About these data: all values are estimated by a machine-learned model of the named method and are neither calculated nor measured. Some random noise has been added.

With exchange and correlation described by ML-r2SCAN, the segregation energy (minimum dopant energy over interface sites minus its energy within the semiconductor) for an extra Pd atom between lattice sites at the junction of Re and Si(110) (remark: an idealized interface) is about -1.37 eV.
For reference, the ML-r2SCAN segregation energy (negative when the best interface site is more stable than a site inside the semiconductor) for the C_Ge substitutional defect at the boundary between Ge(001) and a film of C49-TiSi2 (remark: an idealized interface) is -1.1 eV.
ML-r2SCAN predicts the segregation energy (negative when the best interface site is more stable than a site inside the semiconductor) for Na at an interstitial site placed at the IrO2-on-Si(110) interface (remark: an idealized interface) to be -2.50 eV.
Density functional theory with ML-r2SCAN puts the interface segregation energy for a single Ga atom replacing Si sitting between the amorphous Al2O3 film and the Si(001) surface (remark: an idealized interface; a learned potential made the glass) at 0.02 eV.
Checked the ML-r2SCAN dopant segregation energy (positive if the dopant prefers the semiconductor interior to every interface site) for Nb3Pt on Si(001) with a single N atom replacing Si at the interface (remark: an idealized interface) and got about -1.8 eV.
For As occupying one Si site at the Si(110) face beneath a layer of ScRh3 (remark: an idealized interface), we find the ML-r2SCAN segregation energy per atom (most stable interface position minus a position inside the semiconductor) to be -1.2 eV.
We consider an extra O atom between lattice sites at the interface that Ge(110) forms with ScNi2 (relaxed from COD 1522484) (remark: an idealized interface), for which the ML-r2SCAN best-site segregation energy (interface minus semiconductor interior) is about -1.63 eV.
Next is Nb at an interstitial site placed at the VSi2-on-Ge(111) interface (remark: an idealized interface), where ML-r2SCAN puts the segregation energy (final minus initial energy as the dopant leaves the semiconductor interior for the best interface site) at -3.0 eV.
The ML-r2SCAN functional places the segregation energy (negative when the best interface site is more stable than a site inside the semiconductor) for an interface between PdSi and Si(110) containing Sn on a host lattice site (remark: an idealized interface) at about -0.51 eV.
In the case of Mg at a site normally held by Si at the Si(001) face beneath a layer of amorphous Sc0.6La0.4O1.5 (remark: an idealized interface; a learned potential made the glass), the interfacial segregation energy from ML-r2SCAN is -1.2 eV.
Next is Au at an interstitial site placed at the La5Si3-on-SiGe(001) interface (remark: an idealized interface), where ML-r2SCAN puts the interfacial dopant segregation energy at -3.62 eV.
The ML-r2SCAN result for the bulk-to-interface transfer energy (dopant energy at the best interface site minus that in the semiconductor) of a single Al atom replacing Si located at the Si(111)/Fe3Si boundary (remark: an idealized interface) is -1.12 eV.
Within the ML-r2SCAN approximation, the interfacial segregation energy (energy at the preferred interface site, taking the semiconductor interior as zero) for a single Si atom replacing Ge at the interface that Ge(001) forms with Zr2Si (remark: an idealized interface) takes the value about -0.4 eV.
According to ML-r2SCAN, the segregation energy per dopant atom for In at a site normally held by Ge at the interface that Ge(111) forms with Nb5Si3 (remark: an idealized interface) equals -0.8 eV.
Question: For one Mg atom in place of a host Ge atom located at the Ge(111)/Na boundary (remark: an idealized interface), what is the segregation energy (final minus initial energy as the dopant leaves the semiconductor interior for the best interface site) in ML-r2SCAN? Answer: -0.82 eV.
[ML-r2SCAN] The bulk-to-interface segregation energy for Sn occupying one Ge site at the interface that Ge(110) forms with Cu (fcc) (remark: an idealized interface) is -0.6 eV.
